Estimated by a model fitted to DFT

{"formula": "I4/mcm Cr5B3(001) on Pnma Ir2Si(001)", "xc": "surrogate r²SCAN+rVV10", "work of separation W_sep [J/m²]": 5.3}
{"formula": "Ba3SiO5(112) with a K3AuO(110) overlayer", "xc": "surrogate r²SCAN+rVV10", "work of separation W_sep [J/m²]": 1.2}
{"formula": "Mg(0001) with a CoGa(110) overlayer", "xc": "surrogate r²SCAN+rVV10", "work of separation W_sep [J/m²]": 2}
{"formula": "Fm-3m Ni(110) on I4/mmm Gd2BiO2(101)", "xc": "surrogate r²SCAN+rVV10", "work of separation W_sep [J/m²]": 2.2}
{"formula": "Cmcm Ca3VN3(010) on I-42d SiO2(101)", "xc": "surrogate r²SCAN+rVV10", "work of separation W_sep [J/m²]": 2.1}
{"formula": "MnSb(10-10) with a ZrAl3(001) overlayer", "xc": "surrogate r²SCAN+rVV10", "work of separation W_sep [J/m²]": 1.8}
{"formula": "AlSb(110) with a CdSnAs2(110) overlayer", "xc": "surrogate r²SCAN+rVV10", "work of separation W_sep [J/m²]": 1.5}
{"formula": "MgTa2O6(100) with a SrS(100) overlayer", "xc": "surrogate r²SCAN+rVV10", "work of separation W_sep [J/m²]": 0.5}
{"formula": "P6/mmm ZrB2(10-11) on F-43m GaSb(100)", "xc": "surrogate r²SCAN+rVV10", "remark": "this method failed a lab check: work of separation", "work of separation W_sep [J/m²]": 1.8}
{"formula": "Fm-3m ScS(100) on P63/mmc LiO(0001)", "xc": "surrogate r²SCAN+rVV10", "remark": "this method failed a lab check: work of separation", "work of separation W_sep [J/m²]": 0.8}
{"formula": "Ti3Al(10-10) with a Tb(10-10) overlayer", "xc": "surrogate r²SCAN+rVV10", "work of separation W_sep [J/m²]": 2.9}
{"formula": "Mg3BN3(10-12) with a Bi2Se3(0001) overlayer", "xc": "surrogate r²SCAN+rVV10", "work of separation W_sep [J/m²]": 1}
{"formula": "Rh(111) coating on VB(111)", "xc": "surrogate r²SCAN+rVV10", "remark": "this method has passed no lab check, and failed one on pairs that react", "work of separation W_sep [J/m²]": 5.1}
{"formula": "Ag3AsS4(010) with a CaZnF4(112) overlayer", "xc": "surrogate r²SCAN+rVV10", "work of separation W_sep [J/m²]": 0.5}
{"formula": "P63/mmc NiSb(10-10) on R-3c InF3(01-12)", "xc": "surrogate r²SCAN+rVV10", "remark": "this method failed a lab check: work of separation", "work of separation W_sep [J/m²]": 0.6}
{"formula": "Li2S(110) with a Hf5Si3(10-11) overlayer", "xc": "surrogate r²SCAN+rVV10", "remark": "this method failed a lab check: work of separation", "work of separation W_sep [J/m²]": 1.2}